Machine-learning estimates, not calculations

crystal  case  functional  pair binding energy at total charge 0 [eV]
monoclinic HfO2  nearest-neighbor pair of an extra, interstitial Cr atom and a N atom occupying an O site  surrogate HSE06  0.63